Machine-learning estimates for known or invented materials.

We ran ML-r2SCAN+rVV10 with HSE06 band edges on In substituting for Mg in trigonal Ca7Mg2Sb2Te6 (space group P-3m1) (defect formation energy minimized over growth conditions) (remark: further charges may be stable) and found that its formation energy with the Fermi level at midgap is 0.6 eV.